LiMnBO4    ML-estimated static dielectric constant    10.9